Properties predicted by machine learning (not simulated directly):

When melt-quenched amorphous Hf0.39Ta0.26Al0.24La0.11O1.955 is calculated with ML-r2SCAN+rVV10 (remark: a learned potential made the glass), the energy of formation is -3.44 eV/atom.

We ran ML-r²SCAN on Lu2SeO2(110) [#109] and found that its ionization energy is 4.88 eV.